compound & space group & functional & valence-band spin-splitting constant [eV Å] \\
\hline
CsLiBeCl4 & P-31m & ML-r²SCAN with spin–orbit coupling & 0.000 \\
C5H5NIBr & P-1 & ML-r²SCAN with spin–orbit coupling & 0.000 \\
orthorhombic Na$_4$CaCl$_6$ & Cmcm, orthorhombic & ML-r²SCAN with spin–orbit coupling & 0.000 \\
trigonal Li$_3$Ta$_5$Si$_4$O$_{22}$ & P3, trigonal & ML-r²SCAN with spin–orbit coupling & 0.068 \\
L21 Ru$_2$TiGe & - & ML-r²SCAN with spin–orbit coupling & 0.000 \\
Ba12Sn3GeBi4 & I4mm & ML-r²SCAN with spin–orbit coupling & 0.223 \\
monoclinic Cu$_2$SiF$_8$ & C2/m, monoclinic & ML-r²SCAN with spin–orbit coupling & 0.000 \\
monoclinic TlBeBr$_2$Cl & C2/m, monoclinic & ML-r²SCAN with spin–orbit coupling & 0.000 \\
monoclinic TlCaPO$_4$ & P2$_1$/m, monoclinic & ML-r²SCAN with spin–orbit coupling & 0.000 \\
SrCaCd2O4 & R-3m & ML-r²SCAN with spin–orbit coupling & 0.000 \\
monoclinic K$_2$Sc$_2$HfS$_6$ & C2/m, monoclinic & ML-r²SCAN with spin–orbit coupling & 0.000 \\
Bi2O(SeO4)2 & P-1 & ML-r²SCAN with spin–orbit coupling & 0.000 \\
KSeUS3 & Cmcm & ML-r²SCAN with spin–orbit coupling & 0.000 \\
Ra2BaF6 & Immm & ML-r²SCAN with spin–orbit coupling & 0.000 \\
monoclinic AgTaSiO$_5$ & C2/c, monoclinic & ML-r²SCAN with spin–orbit coupling & 0.000 \\
monoclinic Sr$_2$MgBr$_6$ & P2$_1$/c, monoclinic & ML-r²SCAN with spin–orbit coupling & 0.000 \\
C7H5ClN4O & P21/c & ML-r²SCAN with spin–orbit coupling & 0.000 \\
orthorhombic ordered Cs$_{0.6}$K$_{0.4}$Br & Immm, orthorhombic & ML-r²SCAN with spin–orbit coupling & 0.000 \\
monoclinic CsReS$_4$ & C2/c, monoclinic & ML-r²SCAN with spin–orbit coupling & 0.000 \\
cubic Sr$_6$In$_6$GeS$_{11}$ & I2$_1$3, cubic & ML-r²SCAN with spin–orbit coupling & 0.101 \\
triclinic B$_{14}$H$_{18}$N$_4$O$_2$ & P$\bar{1}$, triclinic & ML-r²SCAN with spin–orbit coupling & 0.000 \\
monoclinic LaBi$_7$S$_{12}$ & P2$_1$/m, monoclinic & ML-r²SCAN with spin–orbit coupling & 0.000 \\
cubic Sr$_4$P$_2$Se & Fd$\bar{3}$m, cubic & ML-r²SCAN with spin–orbit coupling & 0.000 \\
trigonal Ag$_4$TeSeBr$_{12}$ & P$\bar{3}$1m, trigonal & ML-r²SCAN with spin–orbit coupling & 0.000 \\